1. Bi2NiTaO8 (Cmmm): ML-r2SCAN+U hydrostatic bulk modulus 165 GPa
2. La2RhMn (P2_1/m): ML-r2SCAN hydrostatic bulk modulus 49 GPa
3. Nb10In6C (P-31m): ML-r2SCAN hydrostatic bulk modulus 150 GPa
4. Sc3Mg3Pd2Pt (P-62m): ML-r2SCAN hydrostatic bulk modulus 89 GPa
5. CuScGeSb3 (Cmcm): ML-r2SCAN hydrostatic bulk modulus 63 GPa
6. Ag2SnP2 (I-42d): ML-r2SCAN hydrostatic bulk modulus 70 GPa
7. LiBe7N5 (P63/mmc): ML-r2SCAN hydrostatic bulk modulus 191 GPa
8. Ba9Zn3Ga8Se24 (C2): ML-r2SCAN+rVV10 hydrostatic bulk modulus 39 GPa
9. Y6Mg5In (Cmmm): ML-r2SCAN hydrostatic bulk modulus 48 GPa
10. Li5Al9As6SeO6 (P-4m2): ML-r2SCAN hydrostatic bulk modulus 68 GPa
11. Sc2MgNi2Ge2 (R-3m): ML-r2SCAN+rVV10 hydrostatic bulk modulus 102 GPa
12. WNiIr2 (I4/mmm): ML-r2SCAN hydrostatic bulk modulus 325 GPa
13. Co2Cu4IrAu2 (P-6): ML-r2SCAN hydrostatic bulk modulus 177 GPa
14. SrNi4Ge6 (I-42m): ML-r2SCAN hydrostatic bulk modulus 106 GPa
15. Er2O2(CN2) (P-3m1): ML-r2SCAN hydrostatic bulk modulus 137 GPa
16. Be3TiRuO7 (I4mm): ML-r2SCAN hydrostatic bulk modulus 218 GPa
17. Ca2Au6B3 (P-62m): ML-r2SCAN hydrostatic bulk modulus 103 GPa
18. Ca4Sc2P3Pd5 (P4/mmm): ML-r2SCAN hydrostatic bulk modulus 81 GPa
19. CaY2TaO6 (P1): ML-r2SCAN+U hydrostatic bulk modulus 142 GPa
20. BaTeS3 (Pnma): ML-r2SCAN+rVV10 hydrostatic bulk modulus 31 GPa
21. Mn2RhTe6 (P-31m): ML-r2SCAN+rVV10 hydrostatic bulk modulus 34 GPa
22. RbCr3Se5 (C2/m): ML-r2SCAN hydrostatic bulk modulus 49 GPa
23. CrMnRhSi (F-43m): ML-r2SCAN hydrostatic bulk modulus 168 GPa
24. Ca16Zn7CuAs16 (C222): ML-r2SCAN+rVV10 hydrostatic bulk modulus 54 GPa
25. SrAg6Sn2 (P4/mmm): ML-r2SCAN hydrostatic bulk modulus 69 GPa
26. Sc6Rh5Sn (Immm): ML-r2SCAN hydrostatic bulk modulus 133 GPa
27. Ir5Ge (Cmmm): ML-r2SCAN hydrostatic bulk modulus 315 GPa
28. LaSi2AsOs2RhN (C2/m): ML-r2SCAN hydrostatic bulk modulus 182 GPa
29. C30H30Dy2N2O16 (P-1): ML-r2SCAN+rVV10 hydrostatic bulk modulus 18 GPa
30. Y3Mg3Co2Ag (P-62m): ML-r2SCAN hydrostatic bulk modulus 62 GPa
31. Sc3Ta2Zn6Ag2F36 (R-3): ML-r2SCAN+rVV10 hydrostatic bulk modulus 35 GPa
32. Ce2TiC2 (P4_2/mnm): ML-r2SCAN hydrostatic bulk modulus 97 GPa